* Y4Al7Tl6 (space group Im-3m): ML-DFT (r2SCAN) elastic stiffness C12 52 GPa